Surrogate-model predictions for real and hypothetical materials.

[ML-r2SCAN with hybrid band edges] amorphous Ti1O1.71N0.19 on GaSb (remark: a learned potential made the glass; this method failed a lab check): conduction band offset (Ti₁O₁.₇₁N₀.₁₉ relative to GaSb) = 0.61 eV
[ML-r2SCAN with hybrid band edges] amorphous Er₀.₆Sc₀.₄O₁.₅/4H-SiC (remark: a learned potential made the glass; this method failed a lab check; 4f levels left out): conduction band offset (Er₀.₆Sc₀.₄O₁.₅ relative to 4H-SiC) = 0.22 eV
[ML-r2SCAN with hybrid band edges] amorphous Al₀.₇Ta₀.₃O₁.₅₄N₀.₁₇/SiGe₃ (remark: a learned potential made the glass; this method failed a lab check): conduction band offset (Al₀.₇Ta₀.₃O₁.₅₄N₀.₁₇ relative to SiGe₃) = 1.76 eV
[ML-r2SCAN with hybrid band edges] amorphous Be0.9Sm0.1O0.64N0.27 on GaN (remark: a learned potential made the glass; this method failed a lab check; 4f levels left out): conduction band offset (Be₀.₉Sm₀.₁O₀.₆₄N₀.₂₇ relative to GaN) = 2.10 eV